Machine-learning estimates, not calculations

4H-silicon carbide, complex of a bismuth-on-carbon substitution and a vanadium-on-carbon substitution by surrogate HSE => E_bind (Bi(C)^- + vanadium(C)^- → (Bi(C)–vanadium(C))^2-, positive if bound) 0.33 eV